Machine-learning estimates for real and hypothetical materials:

| Formula | Space group | Case | Functional | Remark | Valence band maximum below the vacuum level [eV] |
|---|---|---|---|---|---|
| HfW2O6 | P2_1/c | (100) slab | ML-r2SCAN meta-GGA | - | 4.67 |
| LiCrMn2O6 | C2/c | (111) slab | ML-r²SCAN+U | - | 5.84 |
| SiNpSe3 | R-3 | (0001) slab | ML-r²SCAN+rVV10 | - | 5.84 |
| NdLaB2N4 | R32 | (01-12) surface | ML-r2SCAN meta-GGA | 4f levels left out | 2.96 |
| RbLaMgSe3 | Cmcm | (312) surface | ML-r²SCAN+rVV10 | - | 4.87 |
| Cs3OsN3 | Amm2 | (160) slab | ML-r²SCAN+rVV10 | - | 1.90 |
| Cu2Cd2O5 | P4/mbm | (110) surface | ML-r2SCAN meta-GGA | - | 5.46 |
| RbInS2 | R-3m | (10-14) slab | ML-r²SCAN+rVV10 | - | 4.91 |
| AlO | Pca2_1 | (001) slab | ML-r²SCAN+rVV10 | - | 5.72 |
| CuInZrO3 | Cmcm | (010) slab | ML-r2SCAN meta-GGA | - | 4.53 |
| BaMgGe | Pnma | (001) slab | ML-r2SCAN meta-GGA | - | 1.79 |
| Ca2NdPaO6 | P2_1/c | (111) slab | ML-r2SCAN meta-GGA | 4f levels left out | 5.45 |
| AgHgInTe3 | Cm | (31-2) slab | ML-r²SCAN+rVV10 | - | 5.21 |
| MgInGaO4 | Imma | (101) surface | ML-r2SCAN meta-GGA | - | 5.09 |
| HfGa4C4 | I-4m2 | (001) slab | ML-r2SCAN meta-GGA | - | 4.27 |
| BaCO3 | Pnma | (011) slab | ML-r2SCAN meta-GGA | - | 5.00 |